Q: What does ML-r2SCAN+rVV10 give for the (0001) surface of silver chromium disulfide (AgCrS2) [R-3m, no. 166] (from the bulk band edges)?
A: The ionisation energy is 4.25 eV.

Q: What does ML-r2SCAN meta-GGA give for GeSi8C9 [I-4m2]?
A: The ε_elec from r2SCAN is 6.82.

Q: What does ML-r2SCAN meta-GGA give for an amorphous SiO2/HfO2 gate stack with 10.9×10¹⁴ cations/cm² in its TeO_x dipole layer (remark: a learned potential made the glass; this method failed a lab check; the HfO2 is largely crystalline)?
A: The ΔV_th is -0.913 V.

Task: estimate the ML-HSE06 hybrid DFT result for BaAg2SiSe2S2 [Fmm2, no. 42].
Answer: predicted energy band gap 1.63 eV